ML-r2SCAN+U gives CrF5Sn (space group P6_3/m, #176) a m_e* of 2.24 m₀.
ML-r2SCAN+U predicts that Sr3CoScO6 (space group R-3c) has a m_e* of 8.2 m₀.
ML-r2SCAN+rVV10 predicts that C7H13N3O3 (space group P2_1, #4) has a m_e* of 7.0 m₀.
ML-r2SCAN+U gives NiInPuO6 (space group P-31c) a m_e* of 9.3 m₀.
ML-r2SCAN predicts that AsCsO5Pu (space group C2/c, #15) has a m_e* of 4.6 m₀.
ML-r2SCAN gives O5Sc2Sr2 (space group Pnma, #62) a m_e* of 0.91 m₀.
ML-r2SCAN predicts that HK5O5Si (space group P-1, #2) has a m_e* of 0.51 m₀.
ML-r2SCAN predicts that Cs3NaPb4 (space group Cmcm, #63) has a m_e* of 0.41 m₀.
ML-r2SCAN+rVV10 gives Ga4I25In6K6Tl9 (space group Pm, #6) a m_e* of 0.56 m₀.
ML-r2SCAN predicts that K3O3Sb (space group Pnma, #62) has a m_e* of 2.21 m₀.
ML-r2SCAN+rVV10 gives KLuMgBr6 (space group P3m1) a m_e* of 1.55 m₀.
ML-r2SCAN+U gives ordered inverse spinel Mg2MnO4 a m_e* of 5.4 m₀.
ML-r2SCAN+rVV10 gives Na5S6Sc3Sr3Te6Ti (space group C2/m, #12) a m_e* of 1.68 m₀.
ML-r2SCAN predicts that CeLa2O10Ti2Y (space group P-1, #2) has a m_e* of 2.03 m₀.
ML-r2SCAN predicts that AgCuIn2S4 (space group Fmm2, #42) has a m_e* of 0.125 m₀.
ML-r2SCAN+U predicts that Ba3Co2O9Ru (space group Cm, #8) has a m_e* of 19.2 m₀.
ML-r2SCAN+rVV10 predicts that BaIn2Te4 (space group Cccm, #66) has a m_e* of 0.29 m₀.
ML-r2SCAN+U+rVV10 predicts that Cs6GdI18Y3 (space group P3m1, #156) has a m_e* of 9.5 m₀.
ML-r2SCAN predicts that Nb4Si2Pb3O12 (space group P-1) has a m_e* of 1.39 m₀.
ML-r2SCAN+rVV10 gives As2Cl18LiMg2Rb3Zr (space group C2/m, #12) a m_e* of 5.2 m₀.
ML-r2SCAN+rVV10 gives Bi2Pb2STe4 (space group P-3m1, #164) a m_e* of 0.186 m₀.
ML-r2SCAN predicts that AgGe2Te2AsCSe (space group R3m) has a m_e* of 0.244 m₀.
ML-r2SCAN predicts that GaIn3Se3Te (space group R3m, #160) has a m_e* of 0.152 m₀.
ML-r2SCAN gives AmF12GeRbTi (space group P1, #1) a m_e* of 33 m₀.
ML-r2SCAN+rVV10 predicts that KHg2(SO3)I3 (space group Cmc21) has a m_e* of 0.76 m₀.
ML-r2SCAN+rVV10 predicts that KPSr (space group P4/nmm, #129) has a m_e* of 0.30 m₀.
ML-r2SCAN+rVV10 gives AsCd2Sb (space group P2_1/c, #14) a m_e* of 0.122 m₀.
ML-r2SCAN gives Bi15PdV16O64 (space group Imm2) a m_e* of 9.5 m₀.
ML-r2SCAN+rVV10 gives CABB (space group R-3m, #166) a m_e* of 0.40 m₀.
ML-r2SCAN gives AuSe3SnTb (space group Pnma, #62) a m_e* of 0.44 m₀.
ML-r2SCAN gives Hf2N4Ti (space group P-3m1, #164) a m_e* of 0.76 m₀.
ML-r2SCAN predicts that O8PaSn2Y (space group I-4m2, #119) has a m_e* of 2.9 m₀.